These calculated values have been blurred a little, so none is exact

approximate HSE06 gives a complex of a Ga atom occupying an Al site and Li on the Al site in wurtzite AlN (P63mc) a -1/-2 level, VBM-referenced of 1.67 eV.